Surrogate-model predictions

ML-predicted r²SCAN+rVV10 run on bcc Li(110) on a hexagonal Pt₂Si₃(101̄0) substrate finished: work of separation = 2.15 J/m²
ML-predicted r²SCAN+rVV10 run on Pb(001) on BeAl2O4(100) (olivine structure) (remark: this method failed a lab check: a work of adhesion's change between two substrates) finished: work of separation = 0.92 J/m²
ML-predicted r²SCAN+rVV10 run on hexagonal NiSb(101̄0) on a hexagonal NbSe₂(0001) substrate finished: work of separation = 0.52 J/m²
ML-predicted r²SCAN+rVV10 run on tetragonal YSi₂(103) on a TaN(112̄0) [P6̄2m] substrate finished: work of separation = 1.94 J/m²
ML-predicted r²SCAN+rVV10 run on hexagonal MoTe₂(0001) on a cubic RbCaF₃(100) substrate finished: work of separation = 0.24 J/m²
ML-predicted r²SCAN+rVV10 run on cubic AlSb(111)B on a fluorite-type RaF₂(111) substrate finished: work of separation = 0.92 J/m²
ML-predicted r²SCAN+rVV10 run on tetragonal WSi₂(001) on a monoclinic CuNbO₃(110) substrate (remark: this method failed a lab check: work of separation) finished: work of separation = 2.01 J/m²
ML-predicted r²SCAN+rVV10 run on Pm-3m BaSnO3(110) on Fm-3m NaCl(100) finished: work of separation = 0.54 J/m²